Estimates from a network trained on simulations for real and hypothetical materials (not first-principles results)

formula & theory & remark & electron barrier height [eV] \\
\hline
bcc Mo (110)/orthorhombic SrSnO$_3$ (001) stack & ML-r²SCAN+rVV10 with HSE06 band edges & this method failed a lab check & -0.20 \\